{"compound": "amorphous Ga22Te78", "method": "ML-r2SCAN+rVV10", "remark": "a learned potential made the glass", "mass density (ρ) [g/cm³]": 5.48}
{"compound": "BN(0001) (P6_3/mmc)/BaMg2Bi2(10-11) (P-3m1) heterointerface", "method": "ML-r2SCAN+rVV10 with HSE06 band edges", "ΔEv (BN relative to BaMg2Bi2) [eV]": -3.82}
{"compound": "junction between YInO3 and PbSn0.25Zr0.75O3 grown on KTa0.25Nb0.75O3(001)", "method": "an ML model of a dielectric-dependent hybrid+SOC", "remark": "this method failed a lab check", "ΔEv (YInO3 relative to PbZr0.75Sn0.25O3) [eV]": -0.53}
{"compound": "silver zinc gallium fluoride (AgZnGaF6)", "space_group": "P-31c, #163", "method": "ML-DFT (r2SCAN)", "valence-band hole effective mass [m0]": 6.2}
{"compound": "Ce(111)/baddeleyite-type ZrO2(001) stack", "method": "ML-r2SCAN+rVV10 with HSE06 band edges", "Schottky barrier to the conduction band [eV]": 0.80}
{"compound": "Ga4SiO8", "space_group": "C2/m", "system": "temperature: 300", "method": "ML-DFT (r2SCAN)", "average lattice thermal conductivity κL at room temperature without isotope scattering (Boltzmann transport equation, r2SCAN) [W/(m K)]": 12.1}
{"compound": "Mg(331) slab", "space_group": "Fm-3m, #225", "method": "ML-DFT (r2SCAN)", "vacuum work function [eV]": 3.72}
{"compound": "Fm-3m K2O(111) on P63/mmc Tl(0001)", "method": "ML-r2SCAN+rVV10", "remark": "this method failed a lab check", "interface separation energy [J m-2]": 0.42}
{"compound": "EuZn21S7O44", "space_group": "C2/m, #12", "method": "ML-DFT (r2SCAN)", "predicted band-gap energy [eV]": 0.08}
{"compound": "mercury magnesium sulfide (HgMg4S5)", "space_group": "P3m1, #156", "system": "at T = 300 K", "method": "ML-DFT (r2SCAN)", "κL (isotopically pure) [W/(m K)]": 6.1}
{"compound": "La2FeN", "space_group": "P63/mmc", "method": "ML-DFT (r2SCAN)", "modulus of rigidity [GPa]": 19.5}
{"compound": "Sr8Mg5Cu10Si5Te12", "space_group": "I-42m, #121", "system": "Mg_Cu center", "method": "ML-hybrid DFT (HSE06)", "remark": "further charges may be stable", "ε(+1/0) − Ev [eV]": 1.04}